# Output of a DFT surrogate for known or invented materials (not first-principles results)

With ML-r2SCAN, we obtain for a HfSr/Al2O3 gate stack (remark: a learned potential made the glass; this method failed a lab check) an effective work function (EWF) of 3.27 eV.

With ML-r2SCAN, we obtain for a crystalline YZrN2/Al2O3 gate stack (remark: a learned potential made the glass; this method failed a lab check) an effective work function (EWF) of 3.07 eV.

Calculations on Re3Ru on amorphous HfO2 with ML-r2SCAN (remark: a learned potential made the glass; this method failed a lab check) yield an effective work function (EWF) of 4.18 eV.

Calculations on a Ti3Al/HfSiO4 gate stack with ML-r2SCAN (remark: a learned potential made the glass; this method failed a lab check) yield an effective work function (EWF) of 3.94 eV.

Calculations on crystalline W3AlN4 on amorphous ZrO2 with ML-r2SCAN (remark: a learned potential made the glass; this method failed a lab check) yield an effective work function (EWF) of 4.13 eV.

With ML-r2SCAN, we obtain for a crystalline W3Ir/HfO2 gate stack, with 2 interfacial O atoms per nm² (remark: a learned potential made the glass; this method failed a lab check) an effective work function (EWF) of 4.33 eV.

With ML-r2SCAN, we obtain for Ti3Ni on amorphous ZrO2 (remark: a learned potential made the glass; this method failed a lab check) an effective work function (EWF) of 3.75 eV.

With ML-r2SCAN, we obtain for a Cd/HfSiO4 gate stack (remark: a learned potential made the glass; this method failed a lab check) an effective work function (EWF) of 4.02 eV.

Calculations on a Co/HfSiO4 gate stack with ML-r2SCAN (remark: a learned potential made the glass; this method failed a lab check) yield an effective work function (EWF) of 4.47 eV.

Calculations on crystalline MgCoN2 on amorphous ZrO2 with ML-r2SCAN (remark: a learned potential made the glass; this method failed a lab check) yield an effective work function (EWF) of 3.93 eV.

Calculations on a Hf3Re/Al2O3 gate stack, with 7 interfacial O atoms per nm² with ML-r2SCAN (remark: a learned potential made the glass; this method failed a lab check) yield an effective work function (EWF) of 3.45 eV.

Calculations on a Tc3Si/ZrO2 gate stack with ML-r2SCAN (remark: a learned potential made the glass; this method failed a lab check) yield an effective work function (EWF) of 4.25 eV.

Calculations on a Nb3Mn/SiO2 gate stack with ML-r2SCAN (remark: a learned potential made the glass; this method failed a lab check) yield an effective work function (EWF) of 3.93 eV.

With ML-r2SCAN, we obtain for crystalline NiTa on amorphous HfO2 (remark: a learned potential made the glass; this method failed a lab check) an effective work function (EWF) of 3.95 eV.

With ML-r2SCAN, we obtain for a crystalline IrTc/HfO2 gate stack (remark: a learned potential made the glass; this method failed a lab check) an effective work function (EWF) of 4.60 eV.

With ML-r2SCAN, we obtain for a BaMo/HfO2 gate stack (remark: a learned potential made the glass; this method failed a lab check) an effective work function (EWF) of 3.28 eV.